Rough figures, taken from calculations and perturbed at random.

Going by approximate r2SCAN+rVV10, the W_sep for Fm-3m KF(100) on P-4m2 InGaAs2(001) [zincblende (100)] should be about 0.87 J m⁻².
According to approximate r2SCAN+rVV10, the W_sep for I-42d SiO2(110) on C2/c LaNbO4(110) equals about 1.53 J m⁻².
Modelling P63/mmc Ti3Al(0001) on I4/mcm Ta5Si3(101) with approximate r2SCAN+rVV10, one finds that the W_sep is 4.82 J m⁻².
The predicted W_sep for nickel(100) (Fm3̄m) on a rhodium silicide (100) (P2₁3) substrate, using approximate r2SCAN+rVV10, is 4.15 J m⁻².
Based on approximate r2SCAN+rVV10, the W_sep for LiPb(112̄0) (R3̄m) on a titanium digermanide (010) (Fddd) substrate is estimated at about 1.5 J m⁻².
If approximate r2SCAN+rVV10 is used for Pnnm NiSb2(010) on Pm-3n V3Sn(100), the resulting W_sep is about 2.00 J m⁻².
With exchange and correlation described by approximate r2SCAN+rVV10, the W_sep for the indium(101)–rock salt-type lithium fluoride (001) interface (remark: this method failed a lab check: a work of adhesion's change between two substrates) is about 0.61 J m⁻².
With approximate r2SCAN+rVV10, the W_sep for platinum(111) (Fm3̄m) on an AlInN₂(010) (Pmc2₁) [wurtzite (10-10)] substrate (remark: this method failed a lab check: work of separation) is about 2.8 J m⁻².
The approximate r2SCAN+rVV10 data give the W_sep for AuSn(101̄1) (P6₃/mmc) on a Sr₂Nb₅O₉(001) (P4/mmm) substrate as about 1.06 J m⁻².
Turning to the titanium nitride (001)–antifluorite-type lithium oxide (111) interface (remark: this method failed a lab check: a work of adhesion's change between two substrates), the approximate r2SCAN+rVV10 W_sep amounts to 0.96 J m⁻².
The approximate r2SCAN+rVV10 W_sep for the chromium(110)–CrB-type yttrium monosilicide (010) interface is about 2.79 J m⁻².
For NbRu(111) (P4/mmm) on a thulium oxyiodide (001) (P4/nmm) substrate (remark: this method failed a lab check: work of separation), the W_sep at the approximate r2SCAN+rVV10 level of theory is about 0.93 J m⁻².
When the titanium(0001)–bixbyite-type scandium oxide (110) interface (remark: this method failed a lab check: a work of adhesion's change between two substrates) is treated with approximate r2SCAN+rVV10, the W_sep is 2.42 J m⁻².
For V₃B₄(001) (Immm) on a SnF₃(100) (Fm3̄m) substrate (remark: this method failed a lab check: work of separation), the W_sep at the approximate r2SCAN+rVV10 level of theory is about 2.4 J m⁻².
The W_sep that approximate r2SCAN+rVV10 assigns to indium(101) (I4/mmm) on a Co₂MnSi(111) (Fm3̄m) substrate is about 2.93 J m⁻².
What does approximate r2SCAN+rVV10 give for the W_sep of Pnnm FeP2(010) on P3121 AlAsO4(01-12)? 1.39 J m⁻².
As for copper indium diselenide (110) (I4̄2d) on a lithium iodide (110) (Fm3̄m) substrate, the W_sep with approximate r2SCAN+rVV10 comes out at about 0.88 J m⁻².
